| Compound | Symmetry | Case | Theory | Remark | (0/−1) acceptor level above the valence band [eV] |
|---|---|---|---|---|---|
| orthorhombic TiGeO4 | Cmmm, no. 65 | Co on the Ti site (CoTi) | ML-HSE06 | further charges may be stable | 0.8 |